Machine-learning estimates, not calculations

1. Cu<sub>2</sub>S(102) [P4<sub>3</sub>2<sub>1</sub>2] on top of BAs(111)A [F-43m]: ML-estimated r²SCAN+rVV10 work of separation 0.55 J m-2
2. Pm-3m NiAl(110) on P-6m2 TaN(10-10): ML-estimated r²SCAN+rVV10 work of separation 1.98 J m-2
3. I4/mmm TiGa3(001) on I-42m Cu2ZnGeS4(001): ML-estimated r²SCAN+rVV10 (remark: this method failed a lab check: work of separation) work of separation 1.94 J m-2
4. AuSn<sub>4</sub>(010) [Ccce] on top of NiGe(001) [Pnma]: ML-estimated r²SCAN+rVV10 work of separation 1.48 J m-2
5. TaSe<sub>3</sub>(001) [P2<sub>1</sub>/m] on top of ZrSiSe(001) [P4/nmm]: ML-estimated r²SCAN+rVV10 work of separation 0.27 J m-2
6. GaAs(110) [F-43m] on top of BaSnO<sub>3</sub>(100) [Pm-3m]: ML-estimated r²SCAN+rVV10 work of separation 1.03 J m-2
7. Ag<sub>2</sub>ZnSnS<sub>4</sub>(001) [I-42m] on top of CaI<sub>2</sub>(0001) [P-3m1]: ML-estimated r²SCAN+rVV10 work of separation 0.28 J m-2
8. ZrCoBi(100) [F-43m] on top of CdSnAs<sub>2</sub>(100) [I-42d]: ML-estimated r²SCAN+rVV10 work of separation 1.47 J m-2
9. P6/mmm MgB2(10-11) on Ibam V6Si5(010): ML-estimated r²SCAN+rVV10 work of separation 3.1 J m-2
10. TaIr<sub>3</sub>(111) [Pm-3m] on top of TiSe<sub>2</sub>(0001) [P-3m1]: ML-estimated r²SCAN+rVV10 work of separation 1.52 J m-2
11. ScAl<sub>3</sub>(100) [Pm-3m] on top of TiTc(100) [Pm-3m]: ML-estimated r²SCAN+rVV10 work of separation 4.61 J m-2
12. NiSb<sub>2</sub>(010) [Pnnm] on top of KF(100) [Fm-3m]: ML-estimated r²SCAN+rVV10 (remark: this method failed a lab check: work of separation) work of separation 0.22 J m-2
13. NbB(111) [Cmcm] on top of Tm(10-10) [P6<sub>3</sub>/mmc]: ML-estimated r²SCAN+rVV10 work of separation 3.5 J m-2
14. Rh(100) [Fm-3m] on top of ScSe(100) [Fm-3m]: ML-estimated r²SCAN+rVV10 work of separation 2.95 J m-2
15. Nb<sub>3</sub>Si<sub>2</sub>(110) [P4/mbm] on top of TaTe<sub>4</sub>(100) [P4/mcc]: ML-estimated r²SCAN+rVV10 work of separation 1.98 J m-2
16. PdCoO<sub>2</sub>(0001) [R-3m] on top of Cu<sub>3</sub>Au(111) [Pm-3m]: ML-estimated r²SCAN+rVV10 work of separation 3.83 J m-2